orthorhombic calcium tantalum niobium sulfide (CaTaNbS6) (space group Pmmm)
functional: ML-r²SCAN
bulk modulus: 37.9 GPa